Surrogate-model predictions for known or invented materials (not first-principles results).

compound & space group & method & remark & result \\
\hline
(1 0 $\bar{1}$)-oriented LaCuSe$_2$ surface & P2$_1$/c & ML-r2SCAN+rVV10 & - & ionization energy 4.77 eV \\
amorphous Si$_{15}$Ge$_5$Te$_{80}$ & - & an ML model of a learned potential & - & mass per unit volume 5.00 g cm⁻³ \\
amorphous Al$_{0.61}$Y$_{0.39}$O$_{0.734}$N$_{0.51}$ & - & ML-r2SCAN+rVV10 & a learned potential made the glass & Young's modulus of elasticity 140 GPa \\
Pd5AsP & P4/mmm & ML-r2SCAN meta-GGA & - & compression modulus 169 GPa \\
BiNbO4 & Pnna & ML-r2SCAN meta-GGA & - & clamped-ion permittivity ε$_∞$ computed with the r2SCAN functional 5.51 \\
MgGa$_2$ on a germanium(111) substrate & - & ML-r2SCAN meta-GGA & - & specific interface energy γ$_i$ 0.47 J/m² \\
amorphous As22Sb7Te58Se13 & - & ML-HSE06 hybrid DFT & a learned potential made the glass & estimated electronic band gap ignoring tail states 1.33 eV \\
SrDy$_2$S$_4$ & Pnma & ML-HSE06 hybrid DFT & - & static ε$_r$ 15.3 \\
amorphous GaO$_{1.167}$N$_{0.222}$ & - & ML-r2SCAN with HSE06's shift & a learned potential made the glass; this method failed a lab check & estimated optical band gap (Tauc) 3.05 eV \\
(0 1 0)-oriented Cu$_3$SnS$_4$ surface & Pmm2 & ML-RPBE & - & hydrogen adsorption energy calculated with the RPBE functional -0.28 eV \\
monolayer WSi2N4 on RuO2(110) & - & ML-r2SCAN+rVV10 & - & W$_{ad}$ (unrelaxed) 0.41 J/m² \\
Fe2Ru3Ca3 & P63/mcm & ML-r2SCAN meta-GGA & - & estimated VBM–CBM gap 0.00 eV \\
BaAg$_2$CrS$_4$ & I222 & ML-HSE06 hybrid DFT & - & estimated VBM–CBM gap 0.57 eV \\
AlSi2 & C2/m & ML-r2SCAN meta-GGA & - & compression modulus 82 GPa \\
Ti4Ba & R-3m & ML-r2SCAN meta-GGA & - & plasma energy ħω_p 2.50 eV \\
(0 0 1)-oriented Sr$_2$MgNi$_2$AgTe$_5$ surface & I4mm & ML-r2SCAN+rVV10 & - & vacuum work function 4.22 eV \\
Ta alloyed with W (T = 550 K) & - & ML-r2SCAN meta-GGA & - & Gibbs free energy of grain boundary segregation -0.14 eV \\
amorphous Ge$_{14}$Sb$_7$Te$_{79}$ & - & ML-r2SCAN+rVV10 & a learned potential made the glass & Young's modulus of elasticity 19.8 GPa \\
(10$\bar{1}$0)-oriented Ti$_2$GeN surface & P6$_3$/mmc & ML-RPBE & - & RPBE E$_{ad}$(OH) -1.03 eV \\
orthorhombic Sr$_2$PdO$_3$(001) deposited on cubic lanthanum monosulfide (100) & - & ML-r2SCAN+rVV10 & this method failed a lab check & interface separation energy 1.30 J/m² \\
WSeS & Pnma & ML-r2SCAN meta-GGA & - & average LTC at room temperature excluding isotope scattering, from r2SCAN Boltzmann transport calculations 45 W m-1 K-1 \\
iridium(111)/ML zirconium nitride chloride contact & - & ML-r2SCAN+rVV10 with HSE06 band edges & this method failed a lab check & Φ$_{Bn}$ 0.53 eV \\
(1 0 1)-oriented ZrMoGa$_3$ surface & Cmmm & ML-r2SCAN meta-GGA & - & vacuum work function 4.36 eV \\
(11$\bar{2}$0)-oriented HgAuTe$_5$ surface & R3m & ML-r2SCAN meta-GGA & - & γ$_{surf}$ 0.20 J/m² \\